{"compound": "trigonal Zr4In3SnHg4", "space_group": "P3m1", "system": "one mercury and one tin atom with their lattice sites swapped, charge: 0", "method": "ML-DFT (r2SCAN)", "ΔE for site exchange of a nearby atom pair [eV]": 0.2}
{"compound": "rhombohedral Ba2PtCu", "space_group": "R3m", "system": "(0001) surface plane", "method": "ML-r2SCAN+rVV10", "surface energy γ [J/m2]": 0.3}
{"compound": "orthorhombic CdCuNiF6", "space_group": "Amm2", "method": "ML-r2SCAN and HSE06", "high-frequency relative permittivity": 2.4}
{"compound": "amorphous Hf44Y21Al17Sr18 oxide", "method": "ML-r2SCAN with HSE06's shift", "remark": "a learned potential made the glass; this method failed a lab check", "estimated optical band gap E_g from the Tauc plot [eV]": 5.6}